amorphous Y6S63Ba31 by ML-r2SCAN+rVV10 (remark: a learned potential made the glass) -> energy of formation ΔEf -1.7 eV per atom
amorphous Ta22In13S65 by ML-r2SCAN+rVV10 (remark: a learned potential made the glass) -> energy of formation ΔEf -0.8 eV per atom
non-crystalline Ta0.69Bi0.17Ti0.14O2.26 by ML-r2SCAN+rVV10 (remark: a learned potential made the glass) -> energy of formation ΔEf -2.9 eV per atom
non-crystalline Ti0.25Ge0.36Si0.39 by ML-r2SCAN+rVV10 (remark: a learned potential made the glass) -> energy of formation ΔEf -0.1 eV per atom